| crystal | symmetry | system | method | remark | result |
|---|---|---|---|---|---|
| BGaBi$_2$ | I$\bar{4}$2d, No. 122 | (101) surface plane | ML-GGA-PBEsol | - | surface energy 0.57 J m⁻² |
| amorphous Si$_{0.71}$Mg$_{0.29}$O$_{1.002}$N$_{0.472}$ | - | - | ML-r²SCAN | a learned potential made the glass | ε(0) 7.31 |